A fitted model's guesses for possibly hypothetical materials.

Formula & Functional & Remark & Ideal work of separation with unrelaxed surfaces [J/m2] \\
\hline
crystalline Nb3Ru gate electrode on a-ZrO2 & ML-r²SCAN & a learned potential made the glass & 3.33 \\
Cr3Ta gate electrode on a-Al2O3, with 4.5 O/nm² at the interface & ML-r²SCAN & a learned potential made the glass & 2.26 \\
AlSb on amorphous SiO2 & ML-r²SCAN & a learned potential made the glass & 0.77 \\
Mo3V gate electrode on a-ZrO2 & ML-r²SCAN & a learned potential made the glass & 3.04 \\